Calculated results with some random noise added

Within approximate HSE06, a nearest-neighbor pair of an Al vacancy and substitutional Hf on the Al sublattice in sapphire (Al2O3) (remark: some electrons of Hf_Al(-2) may be the host's own; v_Al can rearrange into a lower defect) is found to have an equilibrium binding energy at the conduction band's bottom of -0.28 eV. Within approximate HSE06, a nearest-neighbor pair of Y in place of one Hf atom and substitutional C on the O sublattice in monoclinic HfO2 (remark: C_O–Y_Hf(+5) has rearranged away from the named sites; C_O–Y_Hf(+5) may not be converged; the host may rearrange around C_O(+6); C_O(+6) may not be converged; the host may rearrange around Y_Hf(+1)) is found to have a binding energy with the Fermi level at the host's own trapped hole's level of 0.93 eV. Within approximate HSE06, Al on the Zn site paired with a Li_Zn substitution in zinc-blende ZnSe is found to have a binding energy (positive if they attract) (Al_Zn(+1) + Li_Zn(-1) → Al_Zn–Li_Zn(0)) of 0.55 eV. Within approximate HSE06, B at a C site beside B on the C site in 4H-SiC is found to have a binding energy evaluated at mid-gap of -0.46 eV. A Mg atom occupying a B site next to Si substituting for B in bulk hexagonal BN was studied in approximate HSE06, where its binding energy of the complex formed via Mg_B(-1) + Si_B(+1) → Mg_B–Si_B(0) equals 1.23 eV. Within approximate HSE06, Cl on the Te sublattice next to the Na-on-Cd substitution in cubic CdTe is found to have a binding energy when E_F lies at the valence band's top of 0.88 eV. The nearest-neighbour configuration of a vacancy on the O sublattice and the Si vacancy in zircon, ZrSiO4 was studied in approximate HSE06 (remark: the host may rearrange around v_O–v_Si(+1); v_O–v_Si can rearrange into a lower defect; the host may rearrange around v_Si(-1); v_Si can rearrange into a lower defect), where its binding energy (positive if they attract) (v_O(+2) + v_Si(-1) → v_O–v_Si(+1)) equals 4.31 eV. Within approximate HSE06, substitutional Li on the Al sublattice beside a Hf atom occupying an Al site in wurtzite AlN is found to have a complex binding energy, Hf_Al(+1) + Li_Al(-2) → Hf_Al–Li_Al(-1) of 1.28 eV.